Surrogate-model predictions

1. monoclinic ZrO2 [P21/c], Ag on Zr's site next to Cl on O's site: ML-DFT-HSE06 binding energy (neutral defects, > 0 is attractive) 5.51 eV
2. BN [F-43m], substitutional Zn impurity at the B site complexed with a substitutional Hf impurity at the B site: ML-DFT-HSE06 binding energy (Fermi energy at the conduction band edge, > 0 is attractive) 0.02 eV
3. alpha-quartz SiO2 [P3221], Ge on Si's site next to Y on Si's site: ML-estimated DFT-HSE06 binding energy (neutral defects, > 0 is attractive) 0.16 eV
4. silicon-I, silver-lithium pair (Ag(Si)–Li(i)): estimated DFT-HSE06 binding energy ((Ag(Si)-Li(i))^{0} formed from Ag(Si)^{-1} + Li(i)^{+1}, > 0 is attractive) 0.85 eV
5. CaF2 [Fm-3m], Al on Ca's site next to interstitial F: ML-predicted DFT-HSE06 binding energy (neutral defects, > 0 is attractive) 7.52 eV
6. β-Ga2O3 [C2/m], N on O's site next to Sn on Ga's site: ML-estimated DFT-HSE06 binding energy ((N(O)-Sn(Ga))^{+5} formed from N(O)^{+4} + Sn(Ga)^{+1}, > 0 is attractive) -2.04 eV
7. alpha-alumina [R-3c, No. 167], beryllium-iron pair (Be(Al)–Fe(Al)): surrogate DFT-HSE06 binding energy (Fermi energy at the valence band edge, > 0 is attractive) -0.64 eV
8. bromellite (beryllium oxide), antimony-zinc pair (Sb(Be)–Zn(Be)): ML-predicted DFT-HSE06 binding energy ((Sb(Be)-Zn(Be))^{-3} formed from Sb(Be)^{-1} + Zn(Be)^{-2}, > 0 is attractive) 0.43 eV
9. wurtzite gallium nitride, chlorine-fluorine pair (Cl(N)–F(i)): ML-DFT-HSE06 binding energy ((Cl(N)-F(i))^{+1} formed from Cl(N)^{+2} + F(i)^{-1}, > 0 is attractive) 1.39 eV
10. HZO (HfZrO4) [Pc, No. 7], tantalum-zinc pair (Ta(Hf)–Zn(Hf)), an ordered alloy: estimated DFT-HSE06 binding energy (neutral defects, > 0 is attractive) 4.02 eV
11. rutile SnO2 [P42/mnm], Sc on Sn's site next to interstitial N: ML-DFT-HSE06 binding energy (neutral defects, > 0 is attractive) 2.26 eV
12. 4H-SiC [P63mc], F on C's site next to interstitial C: ML-DFT-HSE06 binding energy ((F(C)-C(i))^{+1} formed from F(C)^{+1} + C(i)^{0}, > 0 is attractive) 4.32 eV